ML-r²SCAN predicts that Ag$_2$As$_{12}$Ge$_4$HgS$_{28}$ (space group Imm2, orthorhombic) has a longitudinal piezoelectric e constant maximised over direction of 0.53 C m⁻².
ML-r²SCAN+U and HSE06 predicts that Ge$_4$MgNb$_2$O$_{12}$ (space group C2, monoclinic) has a longitudinal piezoelectric e constant maximised over direction of 0.71 C m⁻².
ML-r²SCAN+U and HSE06 gives MnO$_{12}$S$_3$Ti (space group R3c, rhombohedral) a longitudinal piezoelectric e constant maximised over direction of 0.21 C m⁻².
ML-r²SCAN predicts that CaGe$_3$HfO$_9$ (space group P$\bar{6}$c2, hexagonal) has a longitudinal piezoelectric e constant maximised over direction of 0.05 C m⁻².
ML-r²SCAN predicts that germanium carbide (GeC) (space group F$\bar{4}$3m, cubic) has a longitudinal piezoelectric e constant maximised over direction of 0.06 C m⁻².
ML-r²SCAN predicts that CaN$_3$O$_6$Rb (space group R3, rhombohedral) has a longitudinal piezoelectric e constant maximised over direction of 0.11 C m⁻².
ML-r²SCAN+rVV10 and r²SCAN gives RhSeI (space group P3m1) a longitudinal piezoelectric e constant maximised over direction of 0.24 C m⁻².
ML-r²SCAN+rVV10 and r²SCAN gives Na2AlGaTe2S2 (space group F-43m) a longitudinal piezoelectric e constant maximised over direction of 0.30 C m⁻².
ML-r²SCAN+rVV10 and r²SCAN gives Ba2MgAs2 (space group Cmc21) a longitudinal piezoelectric e constant maximised over direction of 0.38 C m⁻².
ML-r²SCAN gives Bi$_2$O$_6$PdZn (space group R3, rhombohedral) a longitudinal piezoelectric e constant maximised over direction of 3.98 C m⁻².
ML-r²SCAN gives Ba$_4$Bi$_6$O$_{19}$ (space group I23, cubic) a longitudinal piezoelectric e constant maximised over direction of 0.46 C m⁻².
ML-r²SCAN gives FMg$_2$O$_4$P (space group Pna2$_1$, orthorhombic) a longitudinal piezoelectric e constant maximised over direction of 0.68 C m⁻².
ML-r²SCAN gives Ag$_2$BeGa$_2$Se$_6$Zn (space group P1, triclinic) a longitudinal piezoelectric e constant maximised over direction of 0.13 C m⁻².
ML-r²SCAN predicts that O$_7$Ra$_3$Ti$_2$ (space group Fmm2, orthorhombic) has a longitudinal piezoelectric e constant maximised over direction of 4.68 C m⁻².
ML-r²SCAN and HSE06 predicts that O$_6$PaRuSr (space group P312, trigonal) has a longitudinal piezoelectric e constant maximised over direction of 0.24 C m⁻².
ML-r²SCAN+rVV10 and r²SCAN gives BaLa$_2$S$_4$ (space group I$\bar{4}$2d, tetragonal) a longitudinal piezoelectric e constant maximised over direction of 0.34 C m⁻².
ML-r²SCAN gives KBO2 (space group Cm) a longitudinal piezoelectric e constant maximised over direction of 0.20 C m⁻².
ML-r²SCAN predicts that Al$_4$O$_{11}$Pb$_4$ (space group P1, triclinic) has a longitudinal piezoelectric e constant maximised over direction of 1.47 C m⁻².
ML-r²SCAN gives Zn2SbO3(PO4) (space group R3) a longitudinal piezoelectric e constant maximised over direction of 1.43 C m⁻².
ML-r²SCAN predicts that BrNbO$_4$Pb$_2$ (space group Ama2, orthorhombic) has a longitudinal piezoelectric e constant maximised over direction of 2.18 C m⁻².
ML-r²SCAN predicts that B$_3$Ca$_4$NaO$_9$ (space group Ama2, orthorhombic) has a longitudinal piezoelectric e constant maximised over direction of 0.83 C m⁻².
ML-r²SCAN gives CsN$_3$O$_6$Sr (space group Cm, monoclinic) a longitudinal piezoelectric e constant maximised over direction of 0.09 C m⁻².
ML-r²SCAN gives O$_{12}$ScY$_7$ (space group I2$_1$2$_1$2$_1$, orthorhombic) a longitudinal piezoelectric e constant maximised over direction of 0.04 C m⁻².
ML-r²SCAN gives PZT 75/25 (Pb$_4$Zr$_3$TiO$_{12}$) (space group Cm, monoclinic) a longitudinal piezoelectric e constant maximised over direction of 4.90 C m⁻².
ML-r²SCAN+rVV10 and r²SCAN gives AsCdInS (space group R3m, rhombohedral) a longitudinal piezoelectric e constant maximised over direction of 0.18 C m⁻².
ML-r²SCAN predicts that CaNb$_2$O$_8$Zr (space group P2, monoclinic) has a longitudinal piezoelectric e constant maximised over direction of 1.25 C m⁻².
ML-r²SCAN gives Ga$_2$MgO$_6$Sn (space group Amm2, orthorhombic) a longitudinal piezoelectric e constant maximised over direction of 0.59 C m⁻².
ML-r²SCAN+rVV10 and r²SCAN predicts that BeCdSn2P4 (space group I-4) has a longitudinal piezoelectric e constant maximised over direction of 0.04 C m⁻².
ML-r²SCAN+U and HSE06 gives FeIr$_2$O$_8$Sn$_2$Y (space group P4$_1$22, tetragonal) a longitudinal piezoelectric e constant maximised over direction of 0.09 C m⁻².
ML-r²SCAN predicts that BeGa$_2$SSe$_3$ (space group P1, triclinic) has a longitudinal piezoelectric e constant maximised over direction of 0.13 C m⁻².
ML-r²SCAN predicts that AgCuLu$_2$S$_4$ (space group I$\bar{4}$, tetragonal) has a longitudinal piezoelectric e constant maximised over direction of 0.18 C m⁻².
ML-r²SCAN gives As$_4$Zn (space group P4$_1$2$_1$2, tetragonal) a longitudinal piezoelectric e constant maximised over direction of 0.12 C m⁻².